Estimates for ideal, clean interfaces

{"compound": "Fm-3m TbTe(100) on P63/mmc Tm(10-11)", "method": "surrogate r2SCAN+rVV10", "work of separation [J/m²]": 1.59}
{"compound": "hexagonal Zr(10-10) on an orthorhombic Cu2CdSiSe4(110) substrate", "method": "surrogate r2SCAN+rVV10", "remark": "this method failed a lab check: work of separation", "work of separation [J/m²]": 2.01}
{"compound": "orthorhombic Pd3B(001) on a cubic GaP(100) substrate", "method": "surrogate r2SCAN+rVV10", "remark": "this method failed a lab check: work of separation", "work of separation [J/m²]": 2.19}
{"compound": "cubic Ni(111) on an orthorhombic CuSe2(101) substrate", "method": "surrogate r2SCAN+rVV10", "work of separation [J/m²]": 2.37}
{"compound": "hexagonal MnAs(10-11) on a cubic Si(111) substrate", "method": "surrogate r2SCAN+rVV10", "remark": "this method failed a lab check: work of separation", "work of separation [J/m²]": 2.19}
{"compound": "R-3m Ti8C5(0001) on Fm-3m Au(111)", "method": "surrogate r2SCAN+rVV10", "work of separation [J/m²]": 4.17}
{"compound": "tetragonal IrO2(110) on a cubic Fe(110) substrate", "method": "surrogate r2SCAN+rVV10", "work of separation [J/m²]": 3.44}
{"compound": "rhombohedral Bi4Se3(0001) on a cubic NbN(100) substrate", "method": "surrogate r2SCAN+rVV10", "work of separation [J/m²]": 0.89}
{"compound": "cubic NbO(100) on a cubic NbRuSb(110) substrate", "method": "surrogate r2SCAN+rVV10", "remark": "this method failed a lab check: work of separation", "work of separation [J/m²]": 3.23}
{"compound": "hexagonal ScTe(10-13) on a monoclinic ZnV2O6(201) substrate", "method": "surrogate r2SCAN+rVV10", "remark": "this method failed a lab check: work of separation", "work of separation [J/m²]": 2.77}
{"compound": "Pnma NiGe(101) on Pnnm NiSb2(010)", "method": "surrogate r2SCAN+rVV10", "work of separation [J/m²]": 1.71}
{"compound": "P-62m TaN(11-20) on Fm-3m LaSe(100)", "method": "surrogate r2SCAN+rVV10", "work of separation [J/m²]": 2.23}